These calculated values have been blurred a little, so none is exact.

Note on a substitutional Al impurity (Ga or In site) at the In₀.₂₅Ga₀.₇₅As/GaAs(001) interface (at a coverage of 1.56 × 10¹⁴ atoms cm⁻²): shift of the band offsets (In0.25Ga0.75As less GaAs) with approximate HSE06 hybrid DFT is 0.0 eV.
Our approximate r2SCAN (VASP, on a learned potential's structure, mesh ang: 24) estimate of the segregation energy per defect for a Σ5(210) grain boundary in copper with carbon atoms occupying interstices 1 and 2 in a 2-fold supercell is about -1.41 eV.
Modelling a nearest-neighbor Zn_Ga–S_N pair in alpha-GaN with approximate HSE06 hybrid DFT, one finds that the binding energy (positive if they attract) (S_N(+1) + Zn_Ga(-1) → S_N–Zn_Ga(0)) is 0.34 eV.
For a system consisting of a CoSi₂/Si(001) stack, with segregated S (remark: this method failed its lab check), the approximate r2SCAN with HSE06 band edges electron barrier is about 0.9 eV.
Here the upper bound on the migration barrier (in all three dimensions) for V_Ti-mediated Mg_Ti diffusion in hcp Ti is given by approximate r2SCAN meta-GGA as 0.9 eV.
